Crystal & Theory & Remark & n-type Schottky barrier [eV] \\
\hline
trigonal ZrTe2(0001) contact to cubic NbRuSb(100), lattice match 3 & ML-r2SCAN+rVV10 with HSE06 band edges & this method failed a lab check & 0.40 \\
hexagonal NbSe2(0001) contact to stannite-type Cu2CdSnTe4(001) & ML-r2SCAN+rVV10 with HSE06 band edges & this method failed a lab check & 0.36 \\
CrSi2-type TaGe2(10-11) contact to monoclinic YTaO4(001) & ML-r2SCAN+rVV10 with HSE06 band edges & this method failed a lab check & 1.34 \\
cubic ErSb(100) contact to tetragonal BaWO4(001) & ML-r2SCAN+rVV10 with HSE06 band edges & this method failed a lab check; 4f levels left out & 1.24 \\
face-centered cubic Pd(100) contact to cubic SiGe(110) & ML-r2SCAN+rVV10 with HSE06 band edges & this method failed a lab check & 0.82 \\
rhombohedral Y2C(0001) contact to β-BaB2O4(11-20) & ML-r2SCAN+rVV10 with HSE06 band edges & this method failed a lab check & 0.76 \\
body-centered cubic Mo(110) contact to loellingite FeAs2(010) & ML-r2SCAN+rVV10 with HSE06 band edges & this method failed a lab check & 0.34 \\
tetragonal ZrH2(101) contact to cubic CdTe(110) & ML-r2SCAN+rVV10 with HSE06 band edges & this method failed a lab check & 0.02 \\